Surrogate-model predictions.

* Pt₂PSe₃(0001) surface in P3̄m1: ML-r²SCAN adsorption energy of S by r2SCAN 0.8 eV
* VMn₃(001) surface in Immm: ML-r²SCAN adsorption energy of H by r2SCAN -0.7 eV
* YCaGe₃(010) surface in Cmcm: ML-RPBE adsorption energy of N by RPBE 0.3 eV
* Na4CaUGe4O14 in P-4n2, (100) surface: ML-RPBE adsorption energy of H by RPBE -0.9 eV
* GaZn₃Au₄(001) surface in P4/mmm: an ML model of the study of adsorption in HSE06 (starting from r²SCAN+rVV10's structures) adsorption energy of CO by HSE06 -0.1 eV
* InIr₈Y₃(011̄5) surface in R3m: ML-RPBE adsorption energy of Cl by RPBE -1.9 eV
* Ag₁₂Si(110) surface in Im3̄: ML-r²SCAN adsorption energy of H2O by r2SCAN -0.3 eV
* Ru₃Sc₃Ge₂P(202̄1) surface in P6̄2m: an ML model of the study of adsorption in HSE06 (starting from r²SCAN's structures) adsorption energy of Cl by HSE06 -2.5 eV